# Approximate values from a learned model for possibly hypothetical materials (not first-principles results)

Within ML-r2SCAN, V8AlCr2 (C2/m, No. 12) is found to have a plasma frequency of 2.54 eV.
ZnRh2In (P4/nmm, No. 129) was studied in ML-r2SCAN, from the Fermi surface, where its mean plasma frequency equals 5.31 eV.
Within ML-r2SCAN, from the Fermi surface, TiIr4Zn3 (Pmma) is found to have a mean plasma frequency of 5.04 eV.
Within ML-r2SCAN, ScV5Cu4Si7Ir (I4mm, No. 107) is found to have a plasma frequency of 2.09 eV.